Formula, Symmetry, Case, Functional, Result
orthorhombic Cs5GeP3(101) surface, "Pnma, orthorhombic", from the bulk band edges, ML-HSE, ionization energy 2.24 eV
monoclinic BaO8V3, "Cc, monoclinic", -, ML-r2SCAN+U and HSE06, electronic permittivity 4.19